Formula; Theory; Remark; Φ_Bn [eV]
MgLa on diamond(001); ML-r2SCAN with HSE06 band edges; this method failed a lab check; 4.44
Pt2Ga3 on AlGaN2(000-1); ML-r2SCAN with HSE06 band edges; this method failed a lab check; 2.19
V2Ga5 deposited on GaP(100); ML-r2SCAN with HSE06 band edges; this method failed a lab check; 1.18
Hf5Si3 deposited on 4H-SiC(0001); ML-r2SCAN with HSE06 band edges; this method failed a lab check; 0.95
Hf deposited on diamond(100); ML-r2SCAN with HSE06 band edges; this method failed a lab check; 3.83
ScSe deposited on H-terminated diamond(110); ML-r2SCAN with HSE06 band edges; this method failed a lab check; 4.91
VFe deposited on ZnS(110); ML-r2SCAN with HSE06 band edges; this method failed a lab check; 1.11
VB2 deposited on Ge(110); ML-r2SCAN with HSE06 band edges; this method failed a lab check; 0.51
PdSn deposited on AlGaN2(10-10); ML-r2SCAN with HSE06 band edges; this method failed a lab check; 2.14
ScPd2Ga deposited on AlN(000-1); ML-r2SCAN with HSE06 band edges; this method failed a lab check; 1.98
Hf2Ni deposited on Ge(110); ML-r2SCAN with HSE06 band edges; this method failed a lab check; 0.51
Zr2Cu on InGaP2(001); ML-r2SCAN with HSE06 band edges; this method failed a lab check; 0.67
Y3Si5 on AlGaN2(0001); ML-r2SCAN with HSE06 band edges; this method failed a lab check; 1.28
VNi3 on GaAs(001); ML-r2SCAN with HSE06 band edges; this method failed a lab check; 0.68
ZrOs deposited on diamond(110); ML-r2SCAN with HSE06 band edges; this method failed a lab check; 4.36
AuCu deposited on H-terminated diamond(100); ML-r2SCAN with HSE06 band edges; this method failed a lab check; 4.91
CaSn3 on 3C-SiC(110); ML-r2SCAN with HSE06 band edges; this method failed a lab check; 0.64
NiP deposited on InP(100); ML-r2SCAN with HSE06 band edges; this method failed a lab check; 0.41
YCu5 deposited on AlGaSb2(110); ML-r2SCAN with HSE06 band edges; this method failed a lab check; 0.31
LuSi on AlN(000-1); ML-r2SCAN with HSE06 band edges; this method failed a lab check; 2.58
Pd2Ga deposited on F-terminated diamond(100); ML-r2SCAN with HSE06 band edges; this method failed a lab check; 1.40
ScCo deposited on GaN(10-10); ML-r2SCAN with HSE06 band edges; this method failed a lab check; 0.64
Mo3Os deposited on BP(001); ML-r2SCAN with HSE06 band edges; this method failed a lab check; 1.15
Ni3Sn4 deposited on H-terminated diamond(110); ML-r2SCAN with HSE06 band edges; this method failed a lab check; 4.91